Approximate values from a learned model for materials that may not exist.

ML-r²SCAN+rVV10 run on orthorhombic Pd3S(111)/cubic SrTiO3(100) interface (remark: this method failed a lab check) finished: interfacial work of separation = 1.26 J/m2
ML-r2SCAN run on Ca5NbO12TeY in P-1, no. 2 finished: m_e* = 1.35 m0
ML-HSE06 run on AsGaSZn(11-20) surface in R3m, no. 160, from the bulk band edges finished: ionization potential = 5.54 eV
ML-r2SCAN run on Hf24ZrGe7O64 in P-42m, at 300 K finished: isotopically pure lattice thermal conductivity = 3.11 W/mK
ML-r²SCAN+rVV10 with HSE06 band edges run on cubic SnF3(100)/cubic SrF2(110) stack, lattice match 2 finished: E_v(SnF3) - E_v(SrF2) = 2.60 eV
ML-r2SCAN run on Be2C3Hf2 in Pnnm, no. 58 finished: ΔH_f = -0.65 eV/atom
ML-r²SCAN+rVV10 with HSE06 band edges run on CoAl(110)/LaScO3(100) (orthorhombic perovskite structure) interface finished: n-SBH = 2.26 eV
ML-r²SCAN+rVV10 with HSE06 band edges run on trigonal BaMg2Sb2(0001)/rhombohedral InSe(0001) stack finished: E_v(BaMg2Sb2) - E_v(InSe) = 1.44 eV
ML-r²SCAN+rVV10 with HSE06 band edges run on 1L GaS on a HfTe2 electrode (remark: this method failed a lab check) finished: n-SBH = 1.27 eV
ML-r2SCAN run on Al2O13SnZr4 in I-42m, no. 121 finished: high-frequency dielectric constant ε_∞ = 4.55
ML-r2SCAN run on B7Ir2Os5 in P-6m2, no. 187, Va_B^×, B-rich finished: energy of formation = 0.83 eV
ML-HSE06 run on AlCa3GaP4 in C2/c, no. 15, Va_P (remark: further charges may be stable) finished: charge-state transition level (+/0) referenced to the VBM = 1.27 eV
ML-HSE06 run on Ca2GeO6Ti in Pnma, no. 62 finished: estimated band-gap energy = 4.56 eV
ML-r2SCAN run on amorphous Al0.45Mg0.4Ge0.15O1.38 (remark: a learned potential made the glass) finished: estimated electronic gap counting tail states = 3.66 eV
ML-HSE06 run on Mg4N12SeW6 in I-43m, no. 217 finished: estimated band-gap energy = 1.46 eV
ML-HSE06 with spin–orbit coupling run on In0.1875Ga0.8125As0.5625P0.4375/In0.5Al0.5As interface on a (001) In0.25Ga0.75As substrate (remark: this method failed a lab check) finished: E_c(In0.5Al0.5As) - E_c(In0.1875Ga0.8125As0.5625P0.4375) = 0.13 eV